Formula & Symmetry & Case & Theory & Remark & (+/0) level relative to the valence band maximum [eV] \\
\hline
alpha-magnesium nitride & - & oxygen at the nitrogen position & ML-r2SCAN with HSE06 band edges & further charges may be stable & 2.71 \\
monoclinic LaInGeS4 & #4 & antimony at the germanium position & ML-r2SCAN+rVV10 with HSE06 band edges & further charges may be stable & 0.80 \\
monoclinic Bi2MnSbO6 & #14 & antimony antisite on the bismuth site & ML-HSE06 & further charges may be stable & 0.70 \\
tetragonal AlAsO4 (aluminum arsenate) & #141 & fluorine at the oxygen position & ML-HSE06 & further charges may be stable & 3.29 \\
rhombohedral ordered Mg0.5Cd0.5Te0.5Se0.5 & #160 & aluminum at the magnesium position & ML-HSE06 & further charges may be stable & 1.82 \\
Cs4Pb8Sn & P3121 & Sn vacancy & ML-r2SCAN with HSE06 band edges & further charges may be stable & 0.30 \\
perovskite yttrium scandate & - & zirconium at the yttrium position & ML-HSE06 & further charges may be stable & 5.12 \\
RhAs2 & P21/c & O on As's site & ML-r2SCAN with HSE06 band edges & further charges may be stable & 0.32 \\
cubic IrSbTe & #198 & interstitial tellurium & ML-HSE06 & further charges may be stable & 0.73 \\
Zn2OS & I-42d & S on Zn's site & ML-r2SCAN+rVV10 with HSE06 band edges & further charges may be stable & 0.94 \\
orthorhombic SrCdO2 & #62 & yttrium at the cadmium position & ML-HSE06 & further charges may be stable & 2.48 \\
La3CuSnSe7 & P63 & P on Sn's site & ML-r2SCAN+rVV10 with HSE06 band edges & further charges may be stable & 1.50 \\